amorphous Ta86W8Si6 oxide by ML-r2SCAN with HSE06's shift (remark: a learned potential made the glass; this method failed a lab check) → predicted Tauc gap energy ET 4.47 eV
interface of LaAl0.75Lu0.25O3 with Ba0.5Ca0.5ZrO3, strained to KTaO3 (001) by an ML model of a dielectric-dependent hybrid + SOC (remark: this method failed a lab check) → CBO (Ba0.5Ca0.5ZrO3 relative to LaAl0.75Lu0.25O3) -1.09 eV
BaNiCo2F8 (P-1), at 300 K by ML-r2SCAN+U → isotopically pure κph 1.62 W/m-K
glassy silicon tantalum lanthanum oxynitride (Ta/(Si+Ta+La) = 0.14, La/(Si+Ta+La) = 0.09, N/(N+O) = 0.38) by ML-r2SCAN (remark: a learned potential made the glass) → predicted band gap Eg including band-tail states 2.54 eV